Surrogate-model predictions

estimated HSE06 predicts that substitutional O on the P sublattice beside B substituting for In in zinc-blende InP has a binding energy (positive if they attract) (Fermi level at the conduction band's bottom) of 0.42 eV. ML-estimated HSE06 gives the Cd_Ga-F_As pair in zinc-blende GaAs a binding energy of the neutral pair of 1.79 eV. ML-estimated HSE06 gives diffusing As interstitials carrying total charge -1 in β-Ga2O3 a migration barrier of 0.44 eV. surrogate HSE06 gives interstitial Cr beside substitutional O on the N sublattice in wurtzite AlN (remark: shallow levels aren't counted) a ε(+4/+3) referenced to the valence band edge of 0.05 eV. estimated HSE06 gives the As_Hf-V_Hf complex in baddeleyite-type HfO2 (remark: shallow levels aren't counted) a transition level above valence band (+1/0) of 1.51 eV. estimated HSE06 predicts that vacancy-assisted Hf on Sc sites (with V_Sc), q = -2 in Sc2O3 in Ia-3 (bixbyite) has a migration energy of 3.18 eV. ML-estimated HSE06 predicts that a Cl_i interstitial beside substitutional C on the Sb sublattice in zinc-blende GaSb in F-43m (remark: shallow levels aren't counted) has an energy of the 0/-1 transition above the valence band top of 0.68 eV. ML-estimated HSE06 predicts that Re replacing a Si atom paired with a Si atom occupying a Hf site in hafnon (HfSiO4) (remark: shallow levels aren't counted) has a transition level above valence band (+3/+2) of 2.17 eV. estimated HSE06 predicts that Ti on La's site next to interstitial Cr in rhombohedral LaAlO3 in R-3c has a neutral-state association energy of 1.37 eV. ML-estimated HSE06 gives the Cl_S substitutional defect immediately neighbouring one As atom in place of a host S atom in bulk 2H-MoS2 a binding energy for all-neutral constituents of 1.06 eV. estimated HSE06 gives the As_W-V_Se pair in 2H-WSe2 a charge-neutral pair binding energy of 0.66 eV. ML-predicted r2SCAN predicts that vacancy-mediated Fe_Ti (V_Ti partner) carrying total charge 0 in TiO2 (rutile) has a migration barrier of 2.03 eV. surrogate HSE06 gives Zr substituting for Ga next to an extra, interstitial N atom in crystalline InGaZnO4, with Ga and Zn ordered in rows a E_B (neutral) of 1.65 eV. ML-predicted HSE06 gives a single Li atom replacing Al and La occupying one Al site side by side in corundum (Al2O3) a fixed-charge binding energy (q = +2) of 1.13 eV. surrogate r2SCAN predicts that As on the Si site paired with a Si vacancy carrying total charge +1 in Si in Fd-3m (diamond-cubic) has a hopping barrier for long-range diffusion of 1.15 eV. ML-predicted HSE06 gives the Hf_C-Cl_i pair in 4H-SiC in P63mc (remark: shallow levels aren't counted) a +2/+1 charge-state transition energy above the VBM of 1.1 eV. ML-HSE06 gives the +3 state of Mn atom at an interstitial site in zinc-blende CdTe a migration barrier of 0.76 eV. surrogate HSE06 predicts that interstitial Cu next to Ge substituting for Y in C-type Y2O3 has a complex binding energy, Ge_Y(+1) + Cu_i(+1) → Ge_Y–Cu_i(+2) of 0.48 eV. surrogate HSE06 predicts that the hafnium vacancy beside strontium on the hafnium site in HfZrO4 in Pc (an ordered alloy) (remark: shallow levels aren't counted) has a CBM-referenced depth of ε(-2/-4) of 3.53 eV. ML-predicted HSE06 gives Li replacing a Si atom paired with a Sn atom occupying a Si site in α-quartz SiO2 a binding energy (positive if they attract) (Li_Si(-2) + Sn_Si(0) → Li_Si–Sn_Si(-2)) of 0.55 eV. ML-estimated HSE06 gives a vacancy on the Al site paired with interstitial F in zinc-blende AlAs in F-43m a binding energy (positive if they attract) (v_Al(-2) + F_i(-1) → v_Al–F_i(-3)) of -0.11 eV. ML-predicted HSE06 gives Ge on Ca's site next to Zr on Ca's site in fluorite CaF2 a binding energy at E_F = mid-gap of 0.5 eV. ML-HSE06 gives the Ag_Zr-Sb_Zr complex in monoclinic ZrO2 a binding energy, neutral complex from neutral partners of 3.39 eV. ML-estimated r2SCAN gives interstitial Mo atoms in the +1 charge state in BAs (zinc-blende) a migration enthalpy of 2.62 eV.